{"formula": "monoclinic sodium selenate (Na2SeO4)", "sg": "P21/c, monoclinic", "case": "(001) surface, from the bulk band edges", "xc": "ML-DFT-HSE06", "ionisation energy [eV]": 7.59}
{"formula": "monoclinic Np3Li2NaSe6", "sg": "C2/m, monoclinic", "case": "(11-2) surface, from the bulk band edges", "xc": "ML-r2SCAN+rVV10", "ionisation energy [eV]": 4.06}
{"formula": "trigonal Cu2Mg2Ca3As4", "sg": "P-3m1, trigonal", "case": "(11-20) surface, from the bulk band edges", "xc": "ML-DFT-HSE06", "ionisation energy [eV]": 3.55}
{"formula": "monoclinic strontium yttrium niobate (Sr2YNbO6)", "sg": "P21/c, monoclinic", "case": "(201) surface, from the bulk band edges", "xc": "ML-DFT-r2SCAN", "ionisation energy [eV]": 6.18}